Ba0.5Ca0.5SnO3/CaHfO3 interface on LaScO3(001)
functional: an ML model of a dielectric-dependent hybrid + spin-orbit coupling
remark: this method failed a lab check
electron barrier from the first layer into the second layer: 2.97 eV

Ba0.5Pb0.5ZrO3/Ba0.5Pb0.5TiO3 interface on PrScO3(001)
functional: an ML model of a dielectric-dependent hybrid + spin-orbit coupling
remark: this method failed a lab check
electron barrier from the first layer into the second layer: -1.36 eV

SrZr0.25Sn0.75O3/La0.5Y0.5Al0.25Sc0.75O3 interface on Ba0.5Sr0.5Zr0.25Sn0.75O3(001)
functional: an ML model of a dielectric-dependent hybrid + spin-orbit coupling
remark: this method failed a lab check
electron barrier from the first layer into the second layer: 1.52 eV

β-Al0.25In0.5Ga1.25O3/β-(In0.25Ga0.75)2O3 interface on β-Al0.75In0.25GaO3(−201)
functional: an ML model of a dielectric-dependent hybrid + spin-orbit coupling
remark: this method failed a lab check
electron barrier from the first layer into the second layer: -0.13 eV

KNb0.5Sb0.5O3/Na0.5Ag0.5TaO3 interface on PbTiO3(001)
functional: an ML model of a dielectric-dependent hybrid + spin-orbit coupling
remark: this method failed a lab check
electron barrier from the first layer into the second layer: -0.43 eV

β-Al0.5In0.25Ga1.25O3/β-(Al0.625Ga0.375)2O3 interface on β-Ga2O3(001)
functional: an ML model of a dielectric-dependent hybrid + spin-orbit coupling
remark: this method failed a lab check
electron barrier from the first layer into the second layer: 0.90 eV

LaInO3/KNb0.25Sb0.75O3 interface on KNb0.25Sb0.75O3(001)
functional: an ML model of a dielectric-dependent hybrid + spin-orbit coupling
remark: this method failed a lab check
electron barrier from the first layer into the second layer: -2.48 eV

YGa0.75Lu0.25O3/SrTi0.75Ge0.25O3 on YSc0.25In0.75O3(001)
functional: an ML model of a dielectric-dependent hybrid + spin-orbit coupling
remark: this method failed a lab check
electron barrier from the first layer into the second layer: -2.14 eV

BaHf0.25Ti0.75O3/Ba0.5Pb0.5TiO3 on LaScO3(001)
functional: an ML model of a dielectric-dependent hybrid + spin-orbit coupling
remark: this method failed a lab check
electron barrier from the first layer into the second layer: -0.11 eV

SrSnO3/SrZr0.5Sn0.5O3 interface on PbSn0.5Ti0.5O3(001)
functional: an ML model of a dielectric-dependent hybrid + spin-orbit coupling
remark: this method failed a lab check
electron barrier from the first layer into the second layer: 2.42 eV

β-Al0.25In0.25Ga1.5O3/β-Al1.25In0.5Ga0.25O3 interface on β-Al0.25In0.25Ga1.5O3(010)
functional: an ML model of a dielectric-dependent hybrid + spin-orbit coupling
remark: this method failed a lab check
electron barrier from the first layer into the second layer: 0.42 eV

BiAl0.75Lu0.25O3/BaSnO3 interface on BaHf0.75Ti0.25O3(001)
functional: an ML model of a dielectric-dependent hybrid + spin-orbit coupling
remark: this method failed a lab check
electron barrier from the first layer into the second layer: -0.84 eV

BaSn0.5Ti0.5O3/KTaO3 interface on AgTaO3(001)
functional: an ML model of a dielectric-dependent hybrid + spin-orbit coupling
remark: this method failed a lab check
electron barrier from the first layer into the second layer: -1.27 eV

NaTaO3/SrSnO3 on SrSnO3(001)
functional: an ML model of a dielectric-dependent hybrid + spin-orbit coupling
remark: this method failed a lab check
electron barrier from the first layer into the second layer: -0.25 eV

β-AlGaO3/β-Al0.75In0.25GaO3 interface on β-AlGaO3(001)
functional: an ML model of a dielectric-dependent hybrid + spin-orbit coupling
remark: this method failed a lab check
electron barrier from the first layer into the second layer: -0.58 eV

KNbO3/SrZrO3 on Sr0.5Pb0.5SnO3(001)
functional: an ML model of a dielectric-dependent hybrid + spin-orbit coupling
remark: this method failed a lab check
electron barrier from the first layer into the second layer: 2.50 eV

BaGe0.5Ti0.5O3/La0.5Y0.5Al0.75Lu0.25O3 interface on KSbO3(001)
functional: an ML model of a dielectric-dependent hybrid + spin-orbit coupling
remark: this method failed a lab check
electron barrier from the first layer into the second layer: 2.38 eV

PbTiO3/La0.5Y0.5Sc0.5Lu0.5O3 interface on KTa0.5Nb0.5O3(001)
functional: an ML model of a dielectric-dependent hybrid + spin-orbit coupling
remark: this method failed a lab check
electron barrier from the first layer into the second layer: 3.37 eV

β-Al0.25In0.25Ga1.5O3/β-Al1.5In0.25Ga0.25O3 interface on β-Al1.25In0.5Ga0.25O3(001)
functional: an ML model of a dielectric-dependent hybrid + spin-orbit coupling
remark: this method failed a lab check
electron barrier from the first layer into the second layer: 0.83 eV

PbTiO3/LaAl0.5In0.5O3 interface on PbHfO3(001)
functional: an ML model of a dielectric-dependent hybrid + spin-orbit coupling
remark: this method failed a lab check
electron barrier from the first layer into the second layer: 2.53 eV

SrGeO3/K0.5Ag0.5NbO3 interface on Sr0.5Ca0.5GeO3(001)
functional: an ML model of a dielectric-dependent hybrid + spin-orbit coupling
remark: this method failed a lab check
electron barrier from the first layer into the second layer: 0.43 eV

β-(Al0.625Ga0.375)2O3/β-Ga2O3 interface on β-Ga2O3(−201)
functional: an ML model of a dielectric-dependent hybrid + spin-orbit coupling
remark: this method failed a lab check
electron barrier from the first layer into the second layer: -1.04 eV

β-(Al0.25Ga0.75)2O3/β-Al1.25In0.25Ga0.5O3 interface on β-Ga2O3(−201)
functional: an ML model of a dielectric-dependent hybrid + spin-orbit coupling
remark: this method failed a lab check
electron barrier from the first layer into the second layer: 0.45 eV

NaTa0.25Sb0.75O3/SrTiO3 interface on Ba0.5Pb0.5TiO3(001)
functional: an ML model of a dielectric-dependent hybrid + spin-orbit coupling
remark: this method failed a lab check
electron barrier from the first layer into the second layer: 0.38 eV

Ba0.5Ca0.5Zr0.75Hf0.25O3/PbTiO3 interface on SrTiO3(001)
functional: an ML model of a dielectric-dependent hybrid + spin-orbit coupling
remark: this method failed a lab check
electron barrier from the first layer into the second layer: -1.72 eV

PbHf0.25Ti0.75O3/Sr0.5Pb0.5HfO3 interface on SrTiO3(001)
functional: an ML model of a dielectric-dependent hybrid + spin-orbit coupling
remark: this method failed a lab check
electron barrier from the first layer into the second layer: 1.34 eV

β-(In0.125Ga0.875)2O3/β-Al0.25In0.25Ga1.5O3 interface on β-Al0.75In0.25GaO3(001)
functional: an ML model of a dielectric-dependent hybrid + spin-orbit coupling
remark: this method failed a lab check
electron barrier from the first layer into the second layer: 0.17 eV

β-Ga2O3/β-Al0.25Ga1.75O3 on β-Al1.25Ga0.75O3(001)
functional: an ML model of a dielectric-dependent hybrid + spin-orbit coupling
remark: this method failed a lab check
electron barrier from the first layer into the second layer: 0.22 eV

β-Al0.5In0.25Ga1.25O3/β-Al1.5In0.25Ga0.25O3 interface on β-Al0.5In0.5GaO3(010)
functional: an ML model of a dielectric-dependent hybrid + spin-orbit coupling
remark: this method failed a lab check
electron barrier from the first layer into the second layer: 0.69 eV

β-In0.5Ga1.5O3/β-Al0.25In0.5Ga1.25O3 on β-AlGaO3(010)
functional: an ML model of a dielectric-dependent hybrid + spin-orbit coupling
remark: this method failed a lab check
electron barrier from the first layer into the second layer: 0.21 eV

SrZrO3/PbTiO3 on LSAT(001)
functional: an ML model of a dielectric-dependent hybrid + spin-orbit coupling
remark: this method failed a lab check
electron barrier from the first layer into the second layer: -1.93 eV

PbHfO3/KNbO3 interface on Ba0.5Pb0.5TiO3(001)
functional: an ML model of a dielectric-dependent hybrid + spin-orbit coupling
remark: this method failed a lab check
electron barrier from the first layer into the second layer: -0.97 eV